crystal & space group & theory & result \\
\hline
rhombohedral copper gold sulfide (CuAu$_{31}$S$_{16}$) & R$\bar{3}$m, No. 166 & ML-HSE06 & high-frequency dielectric constant ε$_{∞}$ 6.79 \\
orthorhombic KPO$_{3}$ & P2$_{1}$2$_{1}$2$_{1}$, No. 19 & ML-r2SCAN & r2SCAN high-frequency relative permittivity 2.24 \\
CsGa(SeO4)2 & P-3 & ML-HSE06 & high-frequency dielectric constant ε$_{∞}$ 2.65 \\
La2ScVO6 & P21/c & ML-r²SCAN+U and HSE06 & high-frequency dielectric constant ε$_{∞}$ 4.57 \\
rhombohedral Mg$_{3}$Te$_{2}$Se & R$\bar{3}$m, No. 166 & ML-r2SCAN & r2SCAN high-frequency relative permittivity 7.06 \\
hexagonal ZrBaGe$_{3}$O$_{9}$ & P$\bar{6}$c2, No. 188 & ML-HSE06 & high-frequency dielectric constant ε$_{∞}$ 2.97 \\
tetragonal rubidium zirconium thallium selenide (Rb$_{2}$Zr$_{3}$Tl$_{4}$Se$_{9}$) & P4/ncc, No. 130 & ML-HSE06 & high-frequency dielectric constant ε$_{∞}$ 6.64 \\
tetragonal sodium iron fluoride (NaFe$_{2}$F$_{6}$) & P4$_{2}$nm, No. 102 & ML-HSE06 & high-frequency dielectric constant ε$_{∞}$ 2.40 \\
rhombohedral ordered Sr$_{0.5}$Ba$_{0.5}$O & R$\bar{3}$m, No. 166 & ML-HSE06 & high-frequency dielectric constant ε$_{∞}$ 3.50 \\
monoclinic ordered Al$_{1.2}$Ga$_{0.8}$Te$_{0.6}$Se$_{2}$S$_{0.4}$ & P2$_{1}$/c, No. 14 & ML-r²SCANh & high-frequency dielectric constant ε$_{∞}$ 5.41 \\
Ca6Tl6Sn3O20 & C2/c & ML-r2SCAN & r2SCAN high-frequency relative permittivity 5.05 \\
tetragonal TaAsO$_{4}$ & I$\bar{4}$, No. 82 & ML-r²SCAN0 & high-frequency dielectric constant ε$_{∞}$ 3.04 \\
CaBe2P2 & P-3m1 & ML-HSE06 & high-frequency dielectric constant ε$_{∞}$ 8.3 \\
orthorhombic potassium aluminum fluoride (KAlF$_{4}$) & Pcca, No. 54 & ML-r2SCAN & high-frequency dielectric constant ε$_{∞}$ 1.93 \\
NiBaTi2O6 & R3 & ML-r2SCAN & high-frequency dielectric constant ε$_{∞}$ 5.51 \\
rhombohedral ZrO$_{5}$C$_{2}$ & R$\bar{3}$m, No. 166 & ML-HSE06 & high-frequency dielectric constant ε$_{∞}$ 3.11 \\